Machine-learning estimates for known or invented materials (not first-principles results):

compound & symmetry & system & theory & remark & result \\
\hline
HfGePd & Cmcm & - & ML-r²SCAN & - & spin-orbit-corrected formation energy per atom -0.77 eV atom⁻¹ \\
Nb$_2$TiFe & P4/mmm & - & ML-r²SCAN & - & second-order elastic constant C$_{13}$ 122 GPa \\
Se$_2$TeS$_6$F$_2$ & P$\bar{3}$ & - & ML-r2SCAN shifted to the HSE06 gap+SOC & - & n$_c$(589 nm) 2.93 \\
ordered AgTa$_{0.25}$Nb$_{0.75}$O$_3$ & R3 & at 300 kelvin & ML-r²SCAN & - & constant-volume heat capacity 2.71 MJ/(m³ K) \\
P4/mmm FeNi(100) contact to P$\bar{6}$2m SrP(10$\bar{1}$0) & - & - & ML-r2SCAN+rVV10 with HSE06 band edges & this method failed a lab check & E$_F$ − E$_v$ at the interface 0.82 eV \\
Er$_2$CoH$_5$ & I4mm & - & ML-r²SCAN & - & ρ 8.44 g/cm^3 \\
Ba3Cu2Pt & P4/mmm & - & ML-r²SCAN & - & minimum Drude plasma frequency over polarization directions 3.53 eV \\
CaAs2O4 & P21/m & - & ML-r2SCAN+U and HSE06 & - & highest polar longitudinal optical phonon frequency 833 cm^-1 \\
VNbGa$_4$ & Cm & - & ML-r²SCAN & - & min(E$_{non}$-FM) − E$_{FM}$ -14 meV per magnetic atom \\
AuMg6Ga2 & P4/mmm & - & ML-r²SCAN & - & atomisation energy per atom 2.33 eV atom⁻¹ \\
KSi$_3$P$_3$ & Pbam & at 300 kelvin & ML-r²SCAN & - & lattice contribution to the thermal conductivity 3.7 W/m-K \\
SrMgCu$_2$Pb$_2$O$_8$ & P2$_1$ & at 300 kelvin & ML-r²SCAN & - & coherences' conductivity κ$_C$ as a percentage of total lattice thermal conductivity 15.8 \\
Cu$_2$Ag$_3$Zn$_4$ & C2/m & - & ML-r²SCAN & - & speed of longitudinal sound waves 4.09 km s⁻¹ \\
LaMgMo & P4/nmm & - & ML-r2SCAN+rVV10 & - & atomisation energy per atom 3.97 eV atom⁻¹ \\
TiAl$_2$Ni$_{13}$Pt$_{16}$Rh$_6$ & P$\bar{6}$2m & - & ML-r²SCAN & - & spin-orbit-corrected formation energy per atom -0.26 eV atom⁻¹ \\
amorphous (SnO$_2$)$_{0.87}$(P$_2$O$_5$)$_{0.056}$(Na$_2$O)$_{0.04}$(Al$_2$O$_3$)$_{0.034}$ & - & - & ML-r2SCAN+rVV10 & a learned potential made the glass & average cation coordination number 5.60 \\